Estimated by a model fitted to DFT

ML-predicted r²SCAN+rVV10 gives TbTe(100) (Fm-3m) deposited on VB2(10-12) (P6/mmm) a work of separation of 2.19 J m⁻².
ML-predicted r²SCAN+rVV10 gives FeRh(100) (Pm-3m) deposited on LiZnN(100) (F-43m) (remark: this method failed a lab check: work of separation) a work of separation of 2.93 J m⁻².
ML-predicted r²SCAN+rVV10 gives Fm-3m LaMg3(100) on Fm-3m Cs2TeBr6(100) (remark: this method failed a lab check: work of separation) a work of separation of 1.1 J m⁻².
ML-predicted r²SCAN+rVV10 predicts that PtGe2(010) (Pnnm) deposited on RbI(100) (Fm-3m) (remark: this method failed a lab check: work of separation) has a work of separation of 0.3 J m⁻².
ML-predicted r²SCAN+rVV10 gives I-42d CuInS2(110) on Fm-3m ThO2(110) a work of separation of 1.25 J m⁻².
ML-predicted r²SCAN+rVV10 gives NiS(11-20) (R3m) deposited on PtGe(001) (Pnma) a work of separation of 1.51 J m⁻².
ML-predicted r²SCAN+rVV10 gives Mo2N(001) (I41/amd) deposited on Ba2Nb5O9(001) (P4/mmm) a work of separation of 3 J m⁻².
ML-predicted r²SCAN+rVV10 gives ZrB2(10-11) (P6/mmm) deposited on PtCoO2(0001) (R-3m) a work of separation of 5.69 J m⁻².
ML-predicted r²SCAN+rVV10 predicts that Fm-3m Ir(111) on Pm-3m LaZn(100) has a work of separation of 4.12 J m⁻².
ML-predicted r²SCAN+rVV10 predicts that Sr(111) on N-ended Ta2N(0001) (ε-Fe2N structure) (remark: this method has passed no lab check, and failed one on pairs that react) has a work of separation of 2.33 J m⁻².
ML-predicted r²SCAN+rVV10 gives Sb2Te3(0001) (R-3m) deposited on MgCl2(0001) (P-3m1) a work of separation of 0.19 J m⁻².
ML-predicted r²SCAN+rVV10 predicts that Nb3Au(110) (Pm-3n) deposited on Lu2Ti2O7(110) (Fd-3m) (remark: this method failed a lab check: work of separation) has a work of separation of 1.97 J m⁻².